Machine-learning estimates, not calculations

According to ML-predicted HSE06, the O_N-Fe_Al complex in wurtzite AlN (space group #186) (remark: shallow levels aren't counted) has a (0/2-) transition level above the valence band of 5.42 eV.
At the surrogate HSE06 level, the Vac_Ga-Mo_Ga complex in beta-Ga2O3 (remark: shallow levels aren't counted) shows a (+/0) donor level above the valence band of 1.22 eV.
At the surrogate HSE06 level, the Nb_Ga-Nb_Ga complex in zinc-blende GaAs (remark: shallow levels aren't counted) shows a (2+/+) double donor level above the valence band of 0.51 eV.
At the ML-predicted HSE06 level, the Li_Al-Be_Al complex in alpha-Al2O3 (remark: shallow levels aren't counted) shows a (0/-) acceptor level above the valence band of 1.31 eV.